Machine-learning estimates for real and hypothetical materials (not simulated directly):

With ML-r²SCAN+rVV10, we obtain for HfSe₂ monolayer supported on Ti(112̄0) an ideal work of separation (unrelaxed) of 2.80 J/m². Calculations on BiOI monolayer supported on NiSi₂(110) with ML-r²SCAN+rVV10 yield an ideal work of separation (unrelaxed) of 0.29 J/m². Calculations on GeS monolayer supported on Cu(110) with ML-r²SCAN+rVV10 yield an ideal work of separation (unrelaxed) of 1.72 J/m². Calculations on PtSe₂ monolayer supported on NbS₂ with ML-r²SCAN+rVV10 yield an ideal work of separation (unrelaxed) of 0.32 J/m². Calculations on MoSSe monolayer (S side down) supported on Tl(0001) with ML-r²SCAN+rVV10 yield an ideal work of separation (unrelaxed) of 0.53 J/m². With ML-r²SCAN+rVV10, we obtain for PdS₂ monolayer supported on Co(0001) an ideal work of separation (unrelaxed) of 2.22 J/m². With ML-r²SCAN+rVV10, we obtain for WSe₂ monolayer supported on NbSe₂ an ideal work of separation (unrelaxed) of 0.32 J/m². Calculations on MoSe₂ monolayer supported on TaS₂ with ML-r²SCAN+rVV10 yield an ideal work of separation (unrelaxed) of 0.35 J/m². With ML-r²SCAN+rVV10, we obtain for MoSi₂N₄ monolayer supported on Cr(110) an ideal work of separation (unrelaxed) of 0.98 J/m². Calculations on ZrS₂ monolayer supported on Sn(100) with ML-r²SCAN+rVV10 yield an ideal work of separation (unrelaxed) of 0.47 J/m². Calculations on PbI₂ monolayer supported on ZrTe₂ with ML-r²SCAN+rVV10 yield an ideal work of separation (unrelaxed) of 0.20 J/m². With ML-r²SCAN+rVV10, we obtain for PbI₂ monolayer supported on TiC(100) an ideal work of separation (unrelaxed) of 0.28 J/m².